Formula & Symmetry & System & Functional & Remark & Result \\
\hline
Al$_{2}$SnB$_{2}$O$_{6}$F$_{2}$ & I4$_{1}$/amd, #141 & sulfur-on-fluorine substitution & ML-r2SCAN with HSE06 band edges & further charges may be stable & (−/0) CTL above the VBM 2.34 eV \\
Mg4P6N12Se & I-43m & Se vacancy & ML-HSE & further charges may be stable & (0/+) CTL above the VBM 2.68 eV \\
Ir$_{4}$Ti$_{2}$ScSb$_{4}$ & I-42m, #121 & - & ML-r²SCAN & - & E$_{form}$ -0.82 eV per atom \\
Mn2GeSi4O12 & C2 & - & ML-GW (G0W0@r2SCAN) & - & estimated electronic band gap 5.29 eV \\
MoNiCa$_{2}$O$_{6}$ & Fm-3m, #225 & interstitial oxygen diffusion, path: the easiest & ML-r2SCAN+U on a learned potential's paths & - & activation barrier for hopping 0.95 eV \\
single-layer GaTe supported on Bi(0001) & - & - & ML-r2SCAN+rVV10 & - & rigid work of separation 0.23 J/m2 \\
ordered Cs$_{0.5}$K$_{0.5}$Br & Fd-3m, #227 & - & ML-HSE & - & estimated electronic band gap 5.51 eV \\
amorphous Ge38Si11Te51 & - & - & ML-r2SCAN+rVV10 & a learned potential made the glass & density ρ 5.13 g cm⁻³ \\
a-As$_{19}$Te$_{6}$Se$_{75}$ (at.%) & - & - & an ML model of a learned potential & - & density ρ 4.30 g cm⁻³ \\
Bi$_{4}$AuPd$_{5}$ & I4, #79 & - & ML-r²SCAN & - & intraband plasma frequency 4.43 eV \\
Cu25Te6S9 & P-31m & - & ML-r²SCAN & - & bulk resistivity at room temperature 107 micro-ohm cm \\
Ba3V5O14Ti & Pc & - & ML-r2SCANh & without LO-TO splitting & top zone-centre optical mode 886 cm^-1 \\
RbSbF6 & Ia-3 & - & ML-r²SCAN & - & estimated electronic band gap 6.26 eV \\
AlLiGe$_{2}$P$_{4}$ & Pc, #7 & - & ML-HSE06 with spin-orbit coupling where it matters, averaged at 300 K, over all directions & - & average hole effective mass (HSE06) 0.53 m0 \\
amorphous Si54Nb24W22 oxide & - & - & ML-r2SCAN+rVV10 & a learned potential made the glass & ΔE$_{f}$ -2.69 eV per atom \\
Ga$_{4}$Al$_{7}$Ge$_{4}$ & P4/mnc, #128 & - & ML-r²SCAN & - & estimated electronic band gap 0.00 eV \\
Fe$_{4}$Cu$_{3}$ErS$_{12}$ & Im-3, #204 & - & ML-r2SCAN+U & without LO-TO splitting & top zone-centre optical mode 389 cm^-1 \\
In$_{3}$AgSb$_{2}$Se$_{2}$ & P-4m2, #115 & (1 1 2) face & ML-r2SCAN+rVV10 & - & workfunction 4.66 eV \\
TiN(100)/Bi$_{2}$OS$_{2}$(001) junction & - & - & ML-r2SCAN+rVV10 & this method failed a lab check & work of separation 0.85 J/m2 \\
single-layer SnO supported on Mo(111) & - & - & ML-r2SCAN+rVV10 with HSE06 band edges & this method failed a lab check & n-type SBH 1.82 eV \\
Pd$_{6}$Ba$_{2}$SiAs & P1, #1 & arsenic–palladium anti-site defect pair, charge: 0 & ML-r²SCAN & - & defect formation energy E$_{form}$ of a closely spaced antisite pair 1.44 eV \\
Rh(111) coating on In$_{2}$O$_{3}$(0001) (corundum structure) & - & - & ML-r2SCAN+rVV10 with HSE06 band edges & - & n-type SBH 0.15 eV \\
stack with Th oxide between amorphous SiO$_{2}$ and amorphous HfO$_{2}$ at a coverage of 3.6×10¹⁴ cations/cm² & - & - & ML-r²SCAN & a learned potential made the glass; this method failed a lab check; the HfO2 is largely crystalline & change in threshold voltage -0.413 V \\
Ni$_{2}$Ge$_{3}$O$_{8}$ & C2/m, #12 & - & ML-r²SCAN & - & m$_{h}$ 4.8 m0 \\
amorphous Er1Se0.33N0.78 on monolayer MoS2 & - & - & ML-r2SCAN with hybrid band edges & a learned potential made the glass; this method failed a lab check; 4f levels left out & band offset CBM(Er$_{1}$Se$_{0.33}$N$_{0.78}$) − CBM(MoS$_{2}$) 1.76 eV \\
BL Ta$_{2}$CS$_{2}$ & - & - & ML-r2SCAN+rVV10 & this method failed a lab check & work of separation 0.385 J/m2 \\
ordered In$_{1.75}$Ga$_{0.25}$O$_{3}$ & C2/c, #15 & nitrogen-on-gallium substitution & ML-DD-RSH-CAM & further charges may be stable & (0/+) CTL above the VBM 2.72 eV \\
aluminium vanadate (AlVO$_{4}$) & Cmcm, #63 & vacancy on the vanadium sublattice, in the growth regime where the defect forms most readily & ML-r2SCAN with HSE06 band edges & further charges may be stable & formation energy with the Fermi level at midgap 6.38 eV \\
Mo$_{2}$VB$_{6}$ & R-3m, #166 & - & ML-HSE & - & estimated electronic band gap 0.00 eV \\
amorphous P26Te55Se19 & - & - & ML-r2SCAN+rVV10 & a learned potential made the glass & Young's modulus 18.2 GPa \\
La2Sn5 on SiGe(001) & - & - & ML-r²SCAN & - & interfacial energy per unit area (γ$_{int}$) 0.36 J/m2 \\
Zn$_{4}$Mg$_{4}$Al & I4/mmm, #139 & - & ML-r²SCAN & - & intraband plasma frequency 7.89 eV \\